the (0001) Lu3Co11C4 surface in #191 was studied in ML-RPBE, where its energy of hydrogen adsorption with the revised Perdew–Burke–Ernzerhof (RPBE) functional equals -0.72 eV.
The (10-14) surface of SrCoO2 in R-3m was studied in an ML model of the study of adsorption in HSE06+D4 (starting from r2SCAN's structures), where its HSE06+D4 adsorption energy of oxygen equals 1.92 eV.
The (10-11) surface of K3RbPu4Te8 in R-3m was studied in an ML model of the study of adsorption in HSE06 (starting from r2SCAN+rVV10's structures), where its sulfur adsorption energy calculated with the HSE06 hybrid functional equals -0.51 eV.
Within ML-RPBE, the (100) V2Fe6Si3Mo surface in #216 is found to have an energy of oxygen adsorption with the revised Perdew–Burke–Ernzerhof (RPBE) functional of -1.64 eV.
The (100) surface of Ti2CuAu in P4mm was studied in an ML model of the study of adsorption in HSE06 (starting from r2SCAN's structures), where its energy of adsorption of HCOO from the Heyd–Scuseria–Ernzerhof (HSE06) functional equals -3.50 eV.
Within an ML model of the study of adsorption in HSE06 (starting from r2SCAN+rVV10's structures), the (001) TmAu2Si2 surface in #139 is found to have an energy of adsorption of CO from the Heyd–Scuseria–Ernzerhof (HSE06) functional of -0.63 eV.
The (310) surface plane of PdP3 (palladium triphosphide) in #204 was studied in an ML model of the study of adsorption in HSE06+D4 (starting from r2SCAN's structures), where its HSE06+D4 adsorption energy of hydrogen equals -0.57 eV.
the (332) Li2NbP2Se5 surface in #229 was studied in an ML model of the study of adsorption in HSE06+D4 (starting from r2SCAN's structures), where its HSE06+D4 adsorption energy of hydrogen equals -0.34 eV.